Task: estimate the ML-DFT (r2SCAN) result for Y2Lu2Th2Cu3Au3 (P21/c).
Answer: spectral width of the hyperbolic regime 0.000 eV

Task: estimate the ML-DFT (r2SCAN) result for Be6Al3Ag8Rh (P-3m1).
Answer: spectral width of the hyperbolic regime 0.000 eV